Estimates from a network trained on simulations (not first-principles results)

With ML-r²SCAN, we obtain for the (0001) surface of MgSnF6 (space group R-3) (from the bulk band edges) an ionization energy of 11.45 eV.

With ML-r²SCAN, we obtain for Ti55B27W18 glass (remark: a learned potential made the glass) a formation energy per atom of -0.16 eV per atom.

With an ML model of the study of a defect (r2SCAN, against HSE06's band edges), we obtain for Zn replacing Al (Zn_Al) in ordered Ga0.75Al0.25P (space group I-42m, No. 121) (remark: further charges may be stable) a defect formation energy for a midgap Fermi level, minimized over the allowed atomic chemical potentials of -0.01 eV.

Calculations on Th2AsTe2 (space group P-3m1, No. 164) with ML-r2SCAN+rVV10 yield a K0 of 33.7 GPa.

With ML-r²SCAN, we obtain for a (10-14)-oriented surface of lanthanum manganese oxide (La2MnO5) (space group R3c, No. 161) an ionization energy of 5.41 eV.

With ML-HSE06, we obtain for Sr3Ca3MgS7 (space group P2/m) a predicted VBM–CBM gap of 3.47 eV.

Calculations on CsTaPS6 (space group P21/c) with ML-r2SCAN+rVV10 yield a mh of 5.6 m₀.

Calculations on Ca3Nb2O8 (space group R-3m) with ML-r2SCANh yield a high-frequency dielectric constant of 3.37.

With ML-r²SCAN, we obtain for a (115)-oriented surface of scandium zinc germanide (Sc2ZnGe3) (space group Amm2, No. 38) a γ_surf of 1.02 J m⁻².

With ML-r²SCAN, we obtain for N and Sc on each other's sites in ScN (space group P-6m2) (charge: 0) a formation energy of a close antisite pair of 13.14 eV.

Calculations on a tetragonal Cu2HgGeS4(110)/hexagonal MoTe2(0001) stack with ML-r2SCAN+rVV10 with HSE06 band edges yield a valence band discontinuity ΔEv (positive if higher in Cu2HgGeS4) of -0.31 eV.

With ML-r2SCAN+rVV10, we obtain for a dilute Co solute in As (space group R-3m) an enthalpy of solution from the pure element of 0.95 eV.

With ML-r2SCAN+rVV10 with HSE06 band edges, we obtain for a cubic Ca(111) contact on cubic HgF2(100) (remark: this method failed a lab check) a Schottky barrier height for electrons of -0.15 eV.

With ML-r2SCAN+rVV10, we obtain for magnesium beryllium selenide (MgBe4Se5) (space group Cc, No. 9) (at 300 K) an isotopically pure κph of 29.1 W/(m K).

Calculations on lanthanum oxyorthosilicate (space group Pnma, No. 62) with ML-r²SCAN yield a static dielectric constant of 17.8.

Calculations on La3Nd3Sb3Te2S (space group I4mm, No. 107) with ML-r2SCAN+rVV10 yield a bare plasma frequency ωpl of 3.11 eV.